According to ML-DFT (r2SCAN), the (211) facet of Ni2CrGe [Fm-3m] has a WF of 4.41 eV.